At the ML-r²SCAN level, barium hexafluoridoplatinate(IV) (P$\bar{3}$1c) shows a hole effective mass along the c axis of 9.5 m_e.
According to ML-r2SCAN+rVV10, TbAcAg$_{2}$Se$_{4}$ (I$\bar{4}$) has a hole effective mass along the c axis of 0.76 m_e.
At the ML-r2SCAN+rVV10 level, In5Nb3O15 (Pnc2) shows a hole effective mass along the c axis of 9.2 m_e.
At the ML-r2SCAN+U level, Co$_{2}$Mn$_{2}$Ge$_{2}$S$_{3}$O$_{9}$ (P2$_{1}$/c) shows a hole effective mass along the c axis of 9.0 m_e.
At the ML-r²SCAN level, Sr6MgZr(BO3)6 (P212121) shows a hole effective mass along the c axis of 12.0 m_e.
According to ML-r2SCAN+rVV10, Ga$_{2}$BaTe$_{2}$S$_{2}$ (Cccm) has a hole effective mass along the c axis of 1.03 m_e.
At the ML-r²SCAN level, In$_{3}$Zn$_{2}$GeSbO$_{11}$ (P$\bar{4}$m2) shows a hole effective mass along the c axis of 5.3 m_e.
At the ML-r2SCAN+rVV10 level, Zn$_{3}$HgMg$_{8}$Te$_{12}$ (P1) shows a hole effective mass along the c axis of 1.19 m_e.